{"formula": "SrGaO(BO3)", "sg": "Pbam, No. 55", "xc": "ML-r²SCAN", "electron effective mass m* [m0]": 0.5}